Surrogate-model predictions

monoclinic HfO2, nearest-neighbour configuration of substitutional Ba on the Hf site and the N_i defect
functional: ML-predicted HSE06
pair binding energy for a Fermi level at the host's own trapped hole's level: 0.54 eV